# Learned estimates of DFT results

With ML-r²SCAN, quasi-harmonic to first order, we obtain for tetragonal LiNaO in I4/mmm a mean linear thermal expansion at 300 K by r2SCAN of 25 10⁻⁶/K.
With ML-r²SCAN+rVV10, we obtain for a-Si$_{0.88}$La$_{0.12}$O$_{0.776}$N$_{0.776}$ (remark: a learned potential made the glass) a density of 3.3 g/cm³.
With ML-r²SCAN+rVV10, we obtain for triclinic Ge$_{8}$H$_{24}$As$_{4}$O$_{20}$Sb$_{4}$ in P-1 a mean electron mass of 1.2 electron masses.
Calculations on orthorhombic Mg$_{2}$Si$_{5}$O$_{12}$ in Ima2 with ML-r²SCAN+U+rVV10 yield a bulk modulus of 50 GPa.
Calculations on monoclinic K$_{3}$La(AsO$_{4}$)$_{2}$ in P2$_{1}$ with ML-DFT (r2SCAN) yield a static permittivity of 11.
With ML-r²SCAN+rVV10 with HSE06 band edges, we obtain for I4/mmm Ba2ZrS4(001) on Pnma SrHfO3(010) a valence offset (film less substrate) of 1.9 eV.
Calculations on amorphous Co52Ti41Ba7 oxide with ML-r²SCAN+rVV10 (remark: a learned potential made the glass) yield a Young's modulus of 101 GPa.
With ML-r²SCAN+rVV10, we obtain for tetragonal CsNaBa$_{4}$Ta$_{6}$O$_{20}$ in P4mm a mean electron mass of 0.5 electron masses.
With ML-r²SCAN+rVV10, we obtain for amorphous Ge58Se35Te7 (remark: a learned potential made the glass) a formation energy of 0.0 eV/atom.
With ML-DFT (r2SCAN), we obtain for a-SiO$_{2}$ with a crystalline Nb$_{3}$MoC$_{4}$ overlayer (remark: a learned potential made the glass; this method failed a lab check) an effective work function of 4.1 eV.
Calculations on CuZn(110) on NbB(111) (CrB structure) with ML-r²SCAN+rVV10 (remark: this method failed a lab check) yield a work of separation of 3.3 J/m².
With ML-r²SCAN+U and HSE06, we obtain for monoclinic TiMnGa$_{2}$O$_{6}$ in P2$_{1}$/c a static permittivity of 25.